Ge2TeSe (Pmc21) was studied in ML-r2SCAN+D4, where its estimated band gap equals 0.42 eV. Within ML-DFT (r2SCAN), Nd5Ge3C (Imm2, no. 44) is found to have a plasma energy ħω_p (r2SCAN) of 1.60 eV. Within ML-hybrid DFT (HSE06), the (20-1) surface of La2SO6 (C2/c) (from the bulk band edges) is found to have a valence band maximum below the vacuum level of 7.46 eV. Within ML-DFT (r2SCAN), a-Fe50N43Zr7 (remark: a learned potential made the glass) is found to have a ρ of 6.20 g/cc. Within ML-DFT (r2SCAN), RbGaO2 (R-3m, no. 166) (calculated at 300 K) is found to have an isotopically pure lattice thermal conductivity of 6.7 W/(m·K). Mn2SnSb3Mo2Pt6 (P4/mmm, no. 123) was studied in ML-DFT (r2SCAN), where its formation energy from the elements equals -0.36 eV atom⁻¹. a-ZnO-Ga2O3-SnO2-In2O3 (molar ratio 53:18.7:26.5:1.8) was studied in ML-r2SCAN+rVV10 (remark: a learned potential made the glass), where its ρ equals 5.83 g/cc. ZnGd2O4 (Fd-3m, no. 227) (calculated at 300 K) was studied in ML-DFT (r2SCAN), where its isotopically pure lattice thermal conductivity equals 6.2 W/(m·K).